Every entry in this file is a machine-learned estimate of what the listed functional would return, not a calculated or measured result. Some random noise has been added.

Question: For In(101)/Ta-ended ε-Fe2N-type Ta2N(0001) with Zr at a dose of 8.3e14 cm^-2 between film and substrate (remark: not checked against measurements), what is the interfacial work of separation in estimated r2SCAN? Answer: 2.7 J/m2.
In this work, the interfacial work of separation for the Mg(0001)/rock salt-type MgO(001) boundary decorated with 8.3 atoms of Cl per square nanometre (remark: this method failed a lab check: a work of adhesion's change between two substrates) at the estimated r2SCAN+rVV10 level is about 0.3 J/m².
At the estimated r2SCAN+rVV10 level, the work of separation (relaxed separated slabs minus the joined interface, per unit area, with the impurity on its preferred side) for an interface holding Cl impurities at 1.2e15 cm⁻² between CoAl(110) and Al-ended AlB2(0001) (aluminium diboride structure) (remark: this method has passed no lab check, and failed one on pairs that react) is 0.66 J/m².
The predicted relaxed separation work for Au(111)/V-ended cubic perovskite-type SrVO3(001) with H at a coverage of 2/3 ML between film and substrate (remark: this method has passed no lab check, and failed one on pairs that react), using estimated r2SCAN+rVV10, is 0.24 J/m2.
Going by estimated r2SCAN+rVV10, the interfacial work of separation for an overlayer of K(110) on calcium hexaboride-type YB6(111) with 6.2 atoms of F per square nanometre at the buried interface (remark: this method has passed no lab check, and failed one on pairs that react) should be about 1.0 J/m².
Estimated r2SCAN puts the work of separation for a film of Pt(111) on rhombohedral trifluoride-type AlF3(01-12) with an amount of Cr equivalent to 0.20 ML at the interface (remark: not checked against measurements) at 0.33 J/m2.
With estimated r2SCAN, the work of separation for the Sb(0001)/rock salt-type KCl(001) interface after the addition of 2.6e14 H atoms per square centimetre (remark: not checked against measurements) is about 0.30 J/m2.
For W(110) deposited over O at a coverage of 0.83 ML on S-ended Ti2SC(0001) (211 MAX structure) (remark: not checked against measurements), the relaxed interfacial work of separation at the estimated r2SCAN level of theory is 0.3 J/m2.
Question: For La(111) in contact with Ti2N(101) (anti-rutile structure) across an interface containing a sheet density of 7.0e14 Zr atoms per cm² (remark: this method has passed no lab check, and failed one on pairs that react), what is the work of adhesion (energy per area to part the interface into relaxed surfaces, leaving the impurity where the energy is lower) in estimated r2SCAN+rVV10? Answer: about 2.4 J/m².
The value we adopt for the estimated r2SCAN impurity-modified work of separation of TaN(10-10) (tungsten carbide structure) coated with Bi(0001), with Zr at a dose of 8.9e14 cm^-2 at the boundary (remark: not checked against measurements) is about 2.4 J/m2.
